Estimated by a model fitted to DFT

Q: What does estimated HSE06 give for the Sr-W pair (Sr_Zr–W_Zr) in monoclinic ZrO2?
A: The E_bind (neutral defects, energy released on pairing) is 4.99 eV.

Q: What does ML-HSE06 give for Fe migration by the vacancy mechanism in Al2O3 (C2/m) (θ-phase, on Al's site, paired with a vacancy of Al, charge -4)?
A: The migration barrier is 2.4 eV.

Task: estimate the ML-HSE06 result for the Y-Ni pair (Y_Ge–Ni_i) in hexagonal GeO2 (remark: shallow levels aren't counted).
Answer: (-/0) defect level below the bottom of the conduction band 1.75 eV

Q: What does surrogate HSE06 give for the Sc-F pair (Sc_Y–F_i) in C-type Y2O3 (remark: shallow levels aren't counted)?
A: The (-/0) defect level below the bottom of the conduction band is 4.35 eV.

Task: estimate the ML-HSE06 result for a defect pair of the Li interstitial and the vanadium interstitial in h-BN (remark: shallow levels aren't counted).
Answer: (-/0) defect level above the top of the valence band 5.47 eV

Q: What does ML-HSE06 give for the H-Na pair (H_i–Na_i) in 3C-SiC (remark: shallow levels aren't counted)?
A: The (0/2+) defect level above the top of the valence band is 1.22 eV.

Q: What does ML-predicted HSE06 give for Be on Ga's site next to interstitial Mn in zinc-blende GaP (F-43m) (remark: shallow levels aren't counted)?
A: The (0/+) defect level above the top of the valence band is 0.91 eV.

Q: What does ML-predicted HSE06 give for N on O's site next to Sn on Ga's site in β-Ga2O3 (C2/m) (remark: shallow levels aren't counted)?
A: The (2+/5+) defect level above the top of the valence band is 0.55 eV.

Q: What does ML-estimated HSE06 give for the Hf-N pair (Hf_La–N_i) in A-La2O3 (remark: shallow levels aren't counted)?
A: The (0/2+) defect level above the top of the valence band is 2.45 eV.

Q: What does estimated HSE06 give for the Lu-Co pair (Lu_Hf–Co_i) in monoclinic HfO2?
A: The E_bind (neutral defects, energy released on pairing) is 4.03 eV.

Q: What does surrogate HSE06 give for a defect pair of a vacancy on the Cu sublattice and the vanadium interstitial in cuprite (Cu2O)?
A: The E_bind (V_Cu⁻ + vanadium_i²⁺ ⇌ (V_Cu–vanadium_i)⁺, energy released on pairing) is 2.87 eV.

Q: What does estimated HSE06 give for the Ba-Ge pair (Ba_Be–Ge_Be) in wurtzite BeO (P63mc, no. 186) (remark: shallow levels aren't counted)?
A: The (2-/0) defect level above the top of the valence band is 7.9 eV.

Task: estimate the ML-predicted HSE06 result for the Fe-Zr pair (Fe_Ga–Zr_Ga) in GaN.
Answer: E_bind (E_F = E_v + E_g/2, energy released on pairing) 0.09 eV

Task: estimate the ML-HSE06 result for the In-Ru pair (In_Si–Ru_Ge) in zincblende SiGe (atomically ordered alloy).
Answer: E_bind (In_Si⁻ + Ru_Ge²⁺ ⇌ (In_Si–Ru_Ge)⁺, energy released on pairing) 1.08 eV

Task: estimate the estimated r²SCAN result for migration of the Br interstitial in ZnTe (q = +1).
Answer: migration barrier 0.64 eV

Q: What does ML-predicted HSE06 give for Cu on In's site next to a vacancy of In in zinc-blende InP (F-43m)?
A: The E_bind (Cu_In²⁻ + V_In⁻ ⇌ (Cu_In–V_In)³⁻, energy released on pairing) is -0.1 eV.